Estimates for ideal, clean interfaces

Q: What does surrogate r2SCAN+rVV10 give for P6/mmm NdGa2(10-11) on P-421c Pd4Se(100)?
A: The work of separation is 3.55 J/m².

Task: estimate the surrogate r2SCAN+rVV10 result for the Au(111)/HfSi(210) interface (remark: this method has passed no lab check, and failed one on pairs that react).
Answer: work of separation 2.65 J/m²

Task: estimate the surrogate r2SCAN+rVV10 result for a Co(100) (Fm-3m)/Pd7Se4(010) (P2_12_12) junction.
Answer: work of separation 2.83 J/m²

Q: What does surrogate r2SCAN+rVV10 give for an Ag(111) (Fm-3m)/NiSb(10-10) (P6_3/mmc) junction?
A: The work of separation is 1.42 J/m².

Task: estimate the surrogate r2SCAN+rVV10 result for a Ni3Sn4(100) (C2/m)/TaRu(101) (P4/mmm) junction.
Answer: work of separation 3.34 J/m²

Q: What does surrogate r2SCAN+rVV10 give for a PdCu3(100) (Pm-3m)/Rb2HgO2(001) (I4/mmm) junction (remark: this method failed a lab check: work of separation)?
A: The work of separation is 0.4 J/m².

Task: estimate the surrogate r2SCAN+rVV10 result for a TbTe(100) (Fm-3m)/ZnTe(100) (F-43m) junction (remark: this method failed a lab check: work of separation).
Answer: work of separation 0.93 J/m²

Task: estimate the surrogate r2SCAN+rVV10 result for a VB(010) (Cmcm)/CoGa(110) (Pm-3m) junction.
Answer: work of separation 4.27 J/m²

Q: What does surrogate r2SCAN+rVV10 give for a Cd(0001) (P6_3/mmc)/SrCl2(110) (Fm-3m) junction (remark: this method failed a lab check: work of separation)?
A: The work of separation is 0.34 J/m².

Task: estimate the surrogate r2SCAN+rVV10 result for an Ag(110) (Fm-3m)/Cr(110) (Im-3m) junction.
Answer: work of separation 2.88 J/m²

Task: estimate the surrogate r2SCAN+rVV10 result for a ZrSe2(0001) (P-3m1)/Tm2O2S(0001) (P-3m1) junction.
Answer: work of separation 0.46 J/m²

Task: estimate the surrogate r2SCAN+rVV10 result for Fm-3m Rh(110) on Pmn21 Ag3AsS4(010) (remark: this method failed a lab check: work of separation).
Answer: work of separation 2.54 J/m²

Task: estimate the surrogate r2SCAN+rVV10 result for a CuAl(11-2) (C2/m)/ZnCN2(110) (I-42d) junction (remark: this method failed a lab check: work of separation).
Answer: work of separation 0.87 J/m²

Task: estimate the surrogate r2SCAN+rVV10 result for P63/mmc Ti2AlC(0001) on P-3m1 SnS2(0001) (remark: this method failed a lab check: work of separation).
Answer: work of separation 3.95 J/m²

Task: estimate the surrogate r2SCAN+rVV10 result for Pm-3m ScPd3(110) on Fm-3m BaO(100) (remark: this method failed a lab check: work of separation).
Answer: work of separation 1.74 J/m²

Q: What does surrogate r2SCAN+rVV10 give for Pm-3m TmAu(100) on Fd-3m ScNi2(100)?
A: The work of separation is 3.66 J/m².

Q: What does surrogate r2SCAN+rVV10 give for a Ta4AlC3(0001) (P6_3/mmc)/Nd2O2Se(0001) (P-3m1) junction (remark: this method failed a lab check: work of separation)?
A: The work of separation is 1.92 J/m².

Task: estimate the surrogate r2SCAN+rVV10 result for a HfTe3(001) (P2_1/m)/TiAl(001) (P4/mmm) junction.
Answer: work of separation 2.92 J/m²

Task: estimate the surrogate r2SCAN+rVV10 result for Pm-3n Mo3Ga(111) on P-6m2 InSe(0001) (remark: this method failed a lab check: work of separation).
Answer: work of separation 1.99 J/m²

Q: What does surrogate r2SCAN+rVV10 give for a NbAs2(20-1) (C2/m)/YGa2(10-11) (P6/mmm) junction?
A: The work of separation is 2.24 J/m².

Task: estimate the surrogate r2SCAN+rVV10 result for a ScB2(11-20) (P6/mmm)/FeSi(100) (P2_13) junction (remark: this method failed a lab check: work of separation).
Answer: work of separation 3.62 J/m²

Q: What does surrogate r2SCAN+rVV10 give for a RbLaS2(0001) (R-3m)/KInTe2(100) (I4/mcm) junction?
A: The work of separation is 0.21 J/m².

Q: What does surrogate r2SCAN+rVV10 give for a NbIr3(110) (Pm-3m)/SrMnO3(110) (Pm-3m) junction (remark: this method failed a lab check: work of separation)?
A: The work of separation is 3.2 J/m².

Task: estimate the surrogate r2SCAN+rVV10 result for Fm-3m Pb(100) on Im-3m Fe(100).
Answer: work of separation 2.16 J/m²

Q: What does surrogate r2SCAN+rVV10 give for Fm-3m YB12(111) on Fm-3m Rh(111)?
A: The work of separation is 6 J/m².

Task: estimate the surrogate r2SCAN+rVV10 result for Ca(111) on HfN(001) (rock salt structure) (remark: this method has passed no lab check, and failed one on pairs that react).
Answer: work of separation 1.45 J/m²

Task: estimate the surrogate r2SCAN+rVV10 result for Im-3m V(110) on R3m ZrCl2(0001) (remark: this method failed a lab check: work of separation).
Answer: work of separation 0.33 J/m²

Task: estimate the surrogate r2SCAN+rVV10 result for a Nb2B3(010) (Cmcm)/MoSe2(0001) (P6_3/mmc) junction (remark: this method failed a lab check: work of separation).
Answer: work of separation 1.44 J/m²

Task: estimate the surrogate r2SCAN+rVV10 result for the Au(001)/PdCoO2(01−12) interface (remark: this method has passed no lab check, and failed one on pairs that react).
Answer: work of separation 1.56 J/m²

Task: estimate the surrogate r2SCAN+rVV10 result for Pm-3m YAg(100) on Fd-3m LuIr2(110).
Answer: work of separation 4.46 J/m²

Q: What does surrogate r2SCAN+rVV10 give for a TiB2(0001) (P6/mmm)/Pr2O2Te(101) (I4/mmm) junction (remark: this method failed a lab check: work of separation)?
A: The work of separation is 1.85 J/m².

Q: What does surrogate r2SCAN+rVV10 give for a ScAlN2(100) (Pmc2_1) [wurtzite (11-20)]/CdP2(110) (Pna2_1) junction?
A: The work of separation is 1.02 J/m².